A fitted model's guesses for real and hypothetical materials (not simulated directly).

Within ML-r2SCAN with HSE06 band edges, the Hf2Pd–ZnS(110) interface (remark: this method failed a lab check) is found to have an electron barrier of 1.00 eV.

the Re2P–In2AsP(001) interface was studied in ML-r2SCAN with HSE06 band edges (remark: this method failed a lab check), where its electron barrier equals -0.03 eV.